Approximate values: calculated results with some random noise added.

Note that the approximate r²SCAN+rVV10 work of separation for Sn (100) deposited on MoSi-ended Mo3Si (001) (A15 structure) is about 1.7 J/m².
Approximate HSE06 predicts the binding energy Eb (Fermi energy at the conduction band edge, positive = bound) for C in an interstitial position adjacent to F in an interstitial position in diamond cubic elemental silicon to be about 1.82 eV.
This section concerns Mn_i diffusion in tetragonal strontium titanium oxide (q=+2, unpaired electrons: 3) (remark: If the spin changes on the way, to 5 unpaired electrons, the barrier in r2SCAN in the smaller cell could be as low as 1.53 eV), whose migration energy (Em) for three-dimensional transport in approximate r2SCAN is 1.68 eV.
For a system consisting of diffusion of Si-site Bi via Si vacancies in diamond-cubic elemental silicon (q=+1) (remark: r2SCAN's barrier changed by -0.30 eV from the smaller supercell to the larger, so it may not be converged in the cell's size; In r2SCAN, at the lowest form, the triplet lies only +0.11 eV from the closed shell before it relaxes, and it has a path only in the smaller cell), the approximate r2SCAN migration energy (Em) for three-dimensional transport is 1.87 eV.
Approximate HSE06 acceptor level (0/-) below Ec for a Zr atom occupying an Al lattice site adjacent to a Zr atom occupying an Al lattice site in alpha-aluminium oxide (R-3c): about 1.2 eV.
The approximate HSE06 prediction for the energy of the highest saddle point for an impurity jump of diffusion of Si-site N via Si vacancies in 3C-carborundum (q=-1, unpaired electrons: 2) is about 5.9 eV.
System: the CF/MgBr2 vdW heterojunction (remark: this method failed a lab check: barrier for holes); functional: approximate r²SCAN+rVV10 with HSE06 band edges; Ev(MgBr2) - Ev(CF): about 0.85 eV.
